A fitted model's guesses for real and hypothetical materials.

1. Be$_2$Tl$_9$Pt$_3$F$_{25}$ in Cm: ML-r2SCAN+rVV10 shifted to the HSE06 gap onset of direct absorption at 10 per μm 4.80 eV
2. YMgInO$_3$ in P2$_1$/m: ML-r2SCAN+rVV10 shifted to the HSE06 gap onset of direct absorption at 10 per μm 2.81 eV
3. EuLu$_2$Te$_4$ in Pnma: ML-r2SCAN+rVV10 shifted to the HSE06 gap onset of direct absorption at 10 per μm 2.14 eV
4. Rb$_{12}$Na$_3$Pa$_5$Ge$_4$Te$_{24}$ in P6$_3$mc: ML-r2SCAN+rVV10 shifted to the HSE06 gap onset of direct absorption at 10 per μm 2.16 eV
5. GeI$_2$O$_6$ in R3m: ML-r2SCAN shifted to the HSE06 gap onset of direct absorption at 10 per μm 4.51 eV
6. YHoBiHSe$_4$ in Pm: ML-r2SCAN shifted to the HSE06 gap with spin–orbit coupling onset of direct absorption at 10 per μm 2.20 eV
7. Ac$_2$ScInO$_6$ in P2$_1$/c: ML-r2SCAN shifted to the HSE06 gap onset of direct absorption at 10 per μm 6.40 eV
8. CaLi2GeTe4 in I-42m: ML-r2SCAN shifted to the HSE06 gap onset of direct absorption at 10 per μm 2.61 eV
9. C$_{13}$H$_{18}$As$_2$O$_4$ in Cc: ML-r2SCAN+rVV10 shifted to the HSE06 gap onset of direct absorption at 10 per μm 5.24 eV
10. Ga$_{16}$Si$_3$GeSb$_8$Te$_4$ in Amm2: ML-r2SCAN+rVV10 shifted to the HSE06 gap onset of direct absorption at 10 per μm 2.02 eV
11. V$_3$In$_2$Sb$_2$F$_{16}$ in C2/c: ML-r2SCAN+U shifted to the HSE06 gap onset of direct absorption at 10 per μm 2.24 eV
12. MnIn$_4$TeS$_6$ in C2/m: ML-r2SCAN+rVV10 shifted to the HSE06 gap onset of direct absorption at 10 per μm 2.65 eV